Estimates, from a fitted model

# ML-estimated band gap [eV]; ML-estimated volume per atom [Å³ per atom]
BCoGeHO9V2 | 2.2, 10.2
Sc2GeO4.8Se0.2 | 4.4, 12.5
Ce2Ir2O7 | 0.35, 12.5
Mo0.31W0.69S1.44Se0.56 | 1.9, 18.5
As2Ga3P | 1.8, 22
BiFO2Pb (I4/mmm) | 2.8, 17.1
Eu3Sb4Te9 | 0.45, 33
B3Sb1.06I0.873Br0.097O0.05 | 1.9, 19.1
BaGa0.92In0.08AlSe4 | 3.2, 29
GeS2Se2Sr2 | 2.6, 27
SrEr2S4 | 3.0, 24
Sr1.9Ca0.1ScSbO6 | 3.8, 13.0
CaNb4LiNO10 | 2.7, 11.5
Sr0.05Ba0.95Pr2CuO5 | 2.1, 14.8
Al0.98Y0.02S | 2.7, 20
Te0.01Se0.99S2 | 2.2, 26
Si0.8Ge0.2C | 2.8, 10.6
CsAg2BiSe0.3S2.7 | 1.4, 27
KF0.05Br0.95 | 7.2, 35
Sn5Bi6S14 | 0.9, 25
HLaO5Se | 5.1, 13.1
BaN2Ti | 1.6, 16.2
Cl6TiTl2 | 2.3, 26
In0.64Ga0.36As | 0.64, 26
Al0.31Ga0.69As | 1.8, 23
Ba3NP | 1.1, 30
TlCo2SbS3 | 1.0, 19.5
Ge0.85As0.15S2 | 2.8, 25
H6Se0.5Te0.5C4S6 | 2.6, 15.8
SnBi0.8Sb3.2Te7 | 0.27, 32
Ba4O12Sc6Te | 3.5, 16.3
BaS3Se | 2.4, 27